CuAu(101) on a ZrSi(210) substrate was studied in ML-r2SCAN+rVV10 (remark: this method failed a lab check), where its separation work equals 2.7 J m⁻². triclinic BaLaScZrO6 (P1) was studied in ML-DFT (r2SCAN) (remark: without LO-TO splitting), where its maximum zone-center phonon frequency (no LO-TO splitting) equals 737 1/cm.